Surrogate-model predictions

{"compound": "Cmc21 SrBi2Ta2O9(100) deposited on P42/nmc HfO2(001)", "method": "estimated r²SCAN+rVV10", "work of separation [J/m²]": 1.88}